Formula & Symmetry & Theory & Remark & Predicted electronic band gap [eV] \\
\hline
GeMg4O8Si & Fd-3m & ML-hybrid DFT (HSE06) & - & 6.0 \\
BaAl2TeO6 & Pc & ML-hybrid DFT (HSE06) & - & 4.7 \\
potassium sodium sulfide (KNa7S20) & Pm & ML-hybrid DFT (HSE06) & - & 2.7 \\
AgCe3S7Si & I-42d & ML-hybrid DFT (HSE06) & - & 3.0 \\
C8H9N3O3 & P2_1 & ML-hybrid DFT (HSE06) & - & 3.5 \\
calcium cobalt iridium oxide (Ca2CoIrO6) & P-1 & ML-hybrid DFT (HSE06) & - & 1.3 \\
cadmium beryllium telluride (CdBeTe2) & I-42d & ML-HSE06+D3 & - & 2.7 \\
Mn2GeAs & P21 & ML-hybrid DFT (HSE06) & - & 0.0 \\
LaAl3C3 & R3m & ML-hybrid DFT (HSE06) & - & 0.7 \\
As3Ba4Ca2Na6Sb3 & R3 & ML-hybrid DFT (HSE06) & - & 1.7 \\
MgAl4Si3Te2 & I-4m2 & ML-GW (G₀W₀@r2SCAN) & - & 1.5 \\
Hf-Ni-Bi compound Hf4NiBi2 & I4/mcm & ML-hybrid DFT (HSE06) & - & 0.0 \\
silver hafnium vanadium sulfide (Ag2HfV5S8) & P-1 & ML-hybrid DFT (HSE06) & - & 1.5 \\
Ca18GeO25OsW2 & Cc & ML-HSE06+D3 & - & 1.6 \\
Ba8Sr3Nb5O24 & I4/mmm & ML-hybrid DFT (HSE06) & - & 0.0 \\
LaOPRh & P4/nmm & ML-hybrid DFT (HSE06) & - & 0.0 \\
Ca2H4K2O13P4 & P2_1 & ML-hybrid DFT (HSE06) & - & 7.4 \\
cesium dysprosium sulfide (CsDyS2) & R-3m & ML-hybrid DFT (HSE06) & 4f levels left out & 3.0 \\
copper gallium selenide (CuGa5Se8) & C2 & ML-hybrid DFT (HSE06) & - & 1.4 \\
Nd2YMg3B15O30 & P21/c & ML-hybrid DFT (HSE06) & 4f levels left out & 7.4 \\
As3LaSi & Pna2_1 & ML-hybrid DFT (HSE06) & - & 0.4 \\
Li2S·5H2O & Cmcm & ML-hybrid DFT (HSE06) & - & 5.1 \\
bismuth rhenium oxide (Bi3ReO8) & I2_13 & ML-G0W0 with spin-orbit coupling & - & 4.0 \\
Cs16HgZn4Sb8 & R-3m & ML-hybrid DFT (HSE06) & - & 1.6 \\
PbMoO4 & P2/c & ML-HSEsol & - & 3.1 \\
PS5Y6 & P3m1 & ML-hybrid DFT (HSE06) & - & 0.0 \\
PdNiO & C2/m & ML-hybrid DFT (HSE06) & - & 0.0 \\
Rh-Pd-Sn compound Rh2PdSn2 & Cmc2_1 & ML-hybrid DFT (HSE06) & - & 0.0 \\
zinc iron silicide (ZnFe3Si6) & P4/nmm & ML-hybrid DFT (HSE06) & - & 0.0 \\
BrCs2I5Zr & I4mm & ML-hybrid DFT (HSE06) & - & 2.5 \\
TeI4 (tellurium tetraiodide) & C2/c & ML-hybrid DFT (HSE06) & - & 2.0 \\
KNa7TiCrF18 & P-1 & ML-hybrid DFT (HSE06) & - & 2.3 \\